Learned estimates of DFT results for possibly hypothetical materials.

Formula & Symmetry & System & Method & Result \\
\hline
BaSnF₆ & #125 & - & ML-r²SCAN & hole mass 5.9 m_e \\
ZrOSe & #129 & - & ML-r²SCAN & hole mass 0.51 m_e \\
Li4BCr3O8 & P2/m & - & ML-r2SCAN+U & hole mass 8.3 m_e \\
ZnIn₂ReO₆ & #1 & - & ML-r2SCAN+U & hole mass 3.8 m_e \\
ZnAs₂F₈ & #12 & - & ML-r2SCAN+rVV10 & hole mass 3.11 m_e \\
Si₇H₁₅F₆Cu₂O₂S & #4 & - & ML-r2SCAN+rVV10 & hole mass 6.5 m_e \\
CsLaCdS₃ & #63 & - & ML-r2SCAN+rVV10 & hole mass 1.93 m_e \\
O₆H₄Cl₄GaNSMo & #2 & - & ML-r2SCAN+rVV10 & hole mass 15.5 m_e \\
Ti₂Pb₂Se₃S₃ & #57 & - & ML-r²SCAN & hole mass 0.51 m_e \\
SrMgO₂ & #152 & - & an ML model of a calculation of effective masses (r2SCAN on HSE06's structure, without spin-orbit coupling) & mean hole mass 7.5 mₑ \\
SnNbO₄ & #8 & - & ML-r²SCAN & hole mass 2.03 m_e \\
AlRhMoO₆ & #102 & - & ML-r²SCAN & hole mass 3.11 m_e \\
BeIn₂O₄ & #121 & - & ML-r²SCAN & hole mass 2.27 m_e \\
Rb₅CuI₄ & #139 & - & ML-r2SCAN+rVV10 & hole mass 2.75 m_e \\
SrNiVO6 & C2 & - & ML-r²SCAN & hole mass 5.6 m_e \\
Sc₃Te₃As₁₁Se₁₈ & #189 & - & ML-r2SCAN+rVV10, without spin-orbit coupling, averaged at 300 K, over all directions & mean hole mass 0.86 mₑ \\
Zn₂GaPN₄ & #43 & - & ML-r²SCAN & hole mass 1.26 m_e \\
GaTaF₆ & #150 & carriers: holes & ML-HSE06 with spin-orbit coupling where it matters, averaged at 300 K, over all directions & mean hole mass in HSE06 1.55 mₑ \\
MnZnSe & #198 & - & ML-r²SCAN & hole mass 1.12 m_e \\
Cs₅AgBiI₂Br₅ & #14 & - & ML-r2SCAN+rVV10 & hole mass 2.10 m_e \\
Rb₂SeCl₆ & #225 & - & ML-r2SCAN+rVV10 & hole mass 2.11 m_e \\
Ba₄Ce₄O₁₁(O₂) & #6 & - & ML-r²SCAN & hole mass 3.4 m_e \\
SrHfTiO₅ & #8 & - & ML-r2SCAN+U & hole mass 2.48 m_e \\
SrYMnSbO6 & Pc & - & ML-r2SCAN+U & hole mass 6.1 m_e \\
Li2CuO2F & C2/m & - & ML-r²SCAN & hole mass 2.67 m_e \\
Ba₂Ag₂SbAs & #187 & - & ML-r2SCAN+rVV10 & hole mass 0.175 m_e \\
Ba5NiRh2S11 & Cc & - & ML-r²SCAN & hole mass 5.9 m_e \\
RbY2AgS4 & Cmcm & - & ML-r2SCAN+rVV10 & hole mass 0.86 m_e \\
SrNiMnTiO6 & Pma2 & - & ML-r2SCAN+U & hole mass 4.0 m_e \\
Cs2TcBr2I4 & I4/mmm & - & ML-r2SCAN+rVV10 & hole mass 1.29 m_e \\
Ca₁₄CuCdO₁₆ & #47 & - & ML-r2SCAN+U & hole mass 3.3 m_e \\
Y2CSe & R3m & - & ML-r²SCAN & hole mass 0.59 m_e \\